# Predictions of a model fitted to DFT (not first-principles results)

ML-DD-RSH-CAM run on tetragonal Ag2MgSnS4 (No. 82), Al(Sn) center (remark: further charges may be stable) finished: transition level above valence band (0/-1) = 0.49 eV
ML-r²SCAN run on Pd8Sb (P4/nmm) finished: shear modulus = 39.7 GPa
ML-r2SCAN+rVV10 run on amorphous Mg49Ta47B4 oxynitride with 22% N (remark: a learned potential made the glass) finished: density = 6.48 g/cm³
ML-r2SCAN+U, with HSE06's ε∞ run on monoclinic FeP3O11 (No. 15) finished: static permittivity = 6.37